crystal & method & valence offset (film less substrate) [eV] \\
\hline
Ca$_4$Al$_6$O$_{13}$(100)/SrS$_2$(001), fit 2 & ML-r2SCAN+rVV10 with HSE06 band edges & -1.94 \\
BaF$_2$(111)/ScAlN$_2$(010) [wurtzite (10-10)] & ML-r2SCAN+rVV10 with HSE06 band edges & -5.11 \\
Th$_3$Sb$_4$(110)/GaAs(111)A, fit 2 & ML-r2SCAN+rVV10 with HSE06 band edges & 0.19 \\
P63mc CdS(11-20) on Pm-3m LaAlO3(110) & ML-r2SCAN+rVV10 with HSE06 band edges & 1.13 \\
HgCdTe$_2$(001) [zincblende (100)]/LaCuOSe(101) & ML-r2SCAN+rVV10 with HSE06 band edges & -0.13 \\
P63/mmc GaS(0001) on R-3m CuRhO2(01-12) & ML-r2SCAN+rVV10 with HSE06 band edges & -0.60 \\
cubic GeTe(100)/AlGaN$_2$(010) [wurtzite (10-10)] & ML-r2SCAN+rVV10 with HSE06 band edges & 2.70 \\
Ba$_2$ZnN$_2$(001)/ScNiSb(100) & ML-r2SCAN+rVV10 with HSE06 band edges & -0.51 \\
Pmc21 AlGaN2(100) [wurtzite (11-20)] on I23 Bi12SiO20(110) & ML-r2SCAN+rVV10 with HSE06 band edges & 0.30 \\
Cu$_3$VSe$_4$(100)/WO$_3$(001) & ML-r2SCAN+rVV10 with HSE06 band edges & 1.72 \\
Pnma LaGaO3(100) on Fm-3m Rb2Te(111) & ML-r2SCAN+rVV10 with HSE06 band edges & -2.63 \\
InGaSb$_2$(100) [zincblende (110)]/InF$_3$(10$\bar{1}$4) & ML-r2SCAN+rVV10 with HSE06 band edges & 5.56 \\
MgCl$_2$(0001)/SrIn$_2$Se$_2$(0001) (P6$_3$/mmc) & ML-r2SCAN+rVV10 with HSE06 band edges & -4.71 \\
InSe(0001) (P$\bar{6}$m2)/Si(110) & ML-r2SCAN+rVV10 with HSE06 band edges & 0.12 \\
P4mm PbTiO3(100) on R3m MoS2(0001) & ML-r2SCAN+rVV10 with HSE06 band edges & -0.17 \\
ZnGa$_2$Se$_4$(100)/tetragonal HfO$_2$(100) & ML-r2SCAN+rVV10 with HSE06 band edges & 0.29 \\
Ga$_7$Te$_{10}$(01$\bar{1}$2)/BiOCl(001) & ML-r2SCAN+rVV10 with HSE06 band edges & 3.01 \\
Pm-3m KMgF3(100) on P63/m LaBr3(11-20) & ML-r2SCAN+rVV10 with HSE06 band edges & -1.24 \\
MgGeP$_2$(001)/BaZnO$_2$(01$\bar{1}$2) & ML-r2SCAN+rVV10 with HSE06 band edges & 1.84 \\
Cs$_2$ZrCl$_6$(111)/Ag$_3$PSe$_4$(010), fit 2 & ML-r2SCAN+rVV10 with HSE06 band edges & -2.27 \\
Pnma BaCO3(001) on 4H SiC(11-20) & ML-r2SCAN+rVV10 with HSE06 band edges & -3.37 \\
Hf$_2$N$_2$S(01$\bar{1}$1)/MgGeP$_2$(100) & ML-r2SCAN+rVV10 with HSE06 band edges & -0.47 \\
C2/c ZnSiO3(100) on P-4m2 InGaAs2(100) [zincblende (110)] & ML-r2SCAN+rVV10 with HSE06 band edges & -2.91 \\
Ba$_2$ZrS$_4$(001)/hexagonal MoTe$_2$(0001) & ML-r2SCAN+rVV10 with HSE06 band edges & -0.08 \\
CuAlSe$_2$(110)/monoclinic Ga$_2$O$_3$(100) & ML-r2SCAN+rVV10 with HSE06 band edges & 2.99 \\
ZnTe(110)/InPO$_4$(001) & ML-r2SCAN+rVV10 with HSE06 band edges & 1.91 \\
SrAgP(0001)/CaSb$_2$O$_6$(10$\bar{1}$2) & ML-r2SCAN+rVV10 with HSE06 band edges & 4.53 \\
AlP(110)/CaF$_2$(111) & ML-r2SCAN+rVV10 with HSE06 band edges & 5.46 \\
MoSe$_2$(0001)/CuGaS$_2$(110) & ML-r2SCAN+rVV10 with HSE06 band edges & 0.60 \\
AlAs(110)/RbH(100) & ML-r2SCAN+rVV10 with HSE06 band edges & -0.55 \\
Pm-3m SrTiO3(110) on Fm-3m Na2Te(110) & ML-r2SCAN+rVV10 with HSE06 band edges & -1.77 \\
P63/mmc MoSe2(0001) on C2/m BaBiO3(10-1) & ML-r2SCAN+rVV10 with HSE06 band edges & -0.26 \\